# Neural-network predictions for real and hypothetical materials

Crystal, Functional, Remark, ρ [g/cc]
glassy Ge₃₃Si₇Se₆₀ (at.%), ML-r²SCAN+rVV10, a learned potential made the glass, 4.3
glassy Sn₃As₂₀Te₄₄Se₃₃ (at.%), ML-r²SCAN+rVV10, a learned potential made the glass, 5.1